Machine-learned estimates follow: all values approximate what the named method would give, and none is a calculation or measurement. Some random noise has been added.

When the complex formed by the ruthenium interstitial and a vacant antimony site in zinc-blende GaSb (F-43m, no. 216) is treated with ML-predicted HSE06, the E_bind for neutral defects (> 0 is attractive) is about 2.9 eV.
Next is Pd_Si-Ge_Si in 4H-SiC (No. 186), where ML-predicted HSE06 puts the binding energy (positive if they attract) (between neutral defects) at 0.7 eV.
The table lists the ML-predicted HSE06 pair binding energy for neutral defects (energy cost of separating the pair) for Te_As-W_i in cubic gallium(III) arsenide as about 0.2 eV.
Density functional theory with ML-predicted HSE06 puts the E_bind (neutral defects, positive if bound) for a substitutional manganese dopant neighboring a substitutional nickel dopant in cubic diamond (carbon) at 0.3 eV.
The E_b (neutral pair from neutral constituents, > 0 is attractive) obtained with ML-predicted HSE06 for Co on B's site next to interstitial Hf in BN (F-43m) is about 5.6 eV.
For the Ti–O complex (Ti<sub>i</sub>–O<sub>i</sub>) in α-quartz germanium dioxide, the ML-predicted HSE06 E<sub>bind</sub> (energy cost of separating the pair) for neutral pair from neutral constituents is 4.2 eV.
When a titanium–vacancy defect pair (TiB–VB) in h-BN (P6₃/mmc) is treated with ML-predicted HSE06, the binding energy of the complex (positive means attraction) for neutral pair from neutral constituents is about 6.2 eV.
Using ML-predicted HSE06, we find that the defect-defect binding energy for the Cu-on-Mo substitution as a nearest neighbour of the F adatom in 1L MoS2 (remark: all defects neutral) is 1.5 eV.
The binding energy (separated minus paired, all defects neutral) obtained with ML-predicted HSE06 for the nearest-neighbour pair of Ge on the Te sublattice and Sb on the Mo sublattice in 1L MoTe2 is 1.07 eV.
For reference, the ML-predicted HSE06 pair binding energy for neutral defects (positive means attraction) for interstitial Al next to interstitial Ni in cubic Sc2O3 (Ia-3) is 0.76 eV.
